# Machine-learning estimates for known or invented materials (not first-principles results)

sulvanite-type copper tantalum telluride, selenium atom occupying a tellurium lattice site, growth conditions giving the lowest defect formation energy / ML-r²SCAN+rVV10 with HSE06 band edges (remark: further charges may be stable) / formation energy with the Fermi level at midgap: 0.18 eV